Note: every value here is a machine-learned estimate of the named method's result; none was calculated or measured. Some random noise has been added.

If you need the capture energy (drop in energy on adding one neutral interstitial to the neutral cluster) for Si containing interstitial Cr attached to a cluster of four C substituted next to a vacancy, ML-estimated HSE gives 2.0 eV.
Result for Al₃Sc(111) in contact with Ti-terminated TiB₂(0001) (aluminium diboride type) across an interface containing 3.9e14 atoms/cm² of Si (remark: this method has passed no lab check, and failed one on pairs that react), ML-estimated r²SCAN+rVV10 level, relaxed work of separation (cost per unit area of detaching the film, with the impurity on the more favourable face): 3.4 J m-2.
Entry for an interstitial Mn atom at the buried interface of Yb (fcc)-covered Si(110) (remark: an idealized interface): ML-estimated r²SCAN best-site segregation energy = -1.64 eV.
The ML-estimated HSE functional places the binding energy (neutral defects, energy released on pairing) for the vacancy-Fe pair (V_Zn–Fe_i) in ZnO at 5.7 eV.
In the case of the O–Ta complex (ON–TaAl) in aluminum nitride, the Eb for neutral defects (energy released on pairing) from ML-estimated HSE is 0.24 eV.
